monoclinic Ba2CeF8 [C2/m, #12]
functional: ML-r²SCAN
energy offset between the first and second valence bands: 0.041 eV

AsSiTe [P1, No. 1]
functional: ML-r2SCAN+rVV10
energy offset between the first and second valence bands: 0.462 eV

Ra2SeS [R-3m]
functional: ML-r2SCAN+rVV10
energy offset between the first and second valence bands: 0.002 eV

C$_{13}$H$_{22}$SeAs$_2$ [P$\bar{1}$, No. 2]
functional: ML-r2SCAN+rVV10
energy offset between the first and second valence bands: 0.086 eV

Ca$_2$CuLaSe$_4$ [Cmcm, No. 63]
functional: ML-r2SCAN+rVV10
energy offset between the first and second valence bands: 0.012 eV

C$_{12}$H$_{12}$ClP [P2$_1$2$_1$2$_1$, No. 19]
functional: ML-r2SCAN+rVV10
energy offset between the first and second valence bands: 0.000 eV

Li$_5$P$_4$U [Immm, No. 71]
functional: ML-r²SCAN
energy offset between the first and second valence bands: 0.179 eV

FrK2I3 [P-3m1]
functional: ML-r2SCAN+rVV10
energy offset between the first and second valence bands: 0.001 eV

Br$_2$Cl$_3$CsTl$_4$ [Immm, No. 71]
functional: ML-r2SCAN+rVV10
energy offset between the first and second valence bands: 0.277 eV

C$_{17}$H$_{17}$HfO$_5$ [P$\bar{1}$, No. 2]
functional: ML-r2SCAN+rVV10
energy offset between the first and second valence bands: 0.112 eV

BaF$_7$Nb [P2$_1$/m, No. 11]
functional: ML-r²SCAN
energy offset between the first and second valence bands: 0.001 eV

Rb7Se2BrCl2 [Imm2]
functional: ML-r2SCAN+rVV10
energy offset between the first and second valence bands: 0.004 eV

K$_2$Li$_2$Te$_4$Th [Fmm2, No. 42]
functional: ML-r2SCAN+rVV10
energy offset between the first and second valence bands: 0.146 eV

As$_4$Ba$_2$Sn [Pnma, No. 62]
functional: ML-r2SCAN+rVV10
energy offset between the first and second valence bands: 0.004 eV

C$_2$H$_6$As$_2$S$_6$ [P2$_1$/c, No. 14]
functional: ML-r2SCAN+rVV10
energy offset between the first and second valence bands: 0.001 eV

AsSbSi [C2, No. 5]
functional: ML-r2SCAN+rVV10
energy offset between the first and second valence bands: 0.468 eV

LiCu2PS4 [C2/c]
functional: ML-r²SCAN
energy offset between the first and second valence bands: 0.029 eV

P$_{30}$Si$_{21}$SnSr$_2$ [P2$_1$, No. 4]
functional: ML-r²SCAN
energy offset between the first and second valence bands: 0.202 eV

CsKAl2Cl8 [R-3]
functional: ML-r2SCAN+rVV10
energy offset between the first and second valence bands: 0.000 eV

BaSe$_4$Y$_2$ [Cmcm, No. 63]
functional: ML-r2SCAN+rVV10
energy offset between the first and second valence bands: 0.013 eV

Dy$_3$In$_2$Na$_3$Rb$_4$Te$_{11}$ [P321, No. 150]
functional: ML-r2SCAN+rVV10
energy offset between the first and second valence bands: 0.016 eV

Bi$_2$FGdO$_4$ [Pnma, No. 62]
functional: ML-r²SCAN
energy offset between the first and second valence bands: 0.041 eV

Na$_2$O$_6$SnTe [R3, No. 146]
functional: ML-r²SCAN
energy offset between the first and second valence bands: 0.006 eV

Cl$_6$PbTl$_4$ [R$\bar{3}$c, No. 167]
functional: ML-r2SCAN+rVV10
energy offset between the first and second valence bands: 0.012 eV